Machine-learning estimates, not calculations

HfO2 (No. 29), K_i-Al_Hf complex | surrogate HSE06 | E_bind for neutral defects (> 0 is attractive) 5.69 eV
3C-SiC (No. 216), Ru_Si-Cl_C complex | surrogate HSE06 | E_bind for n-type limit, EF = Ec (> 0 is attractive) 1.3 eV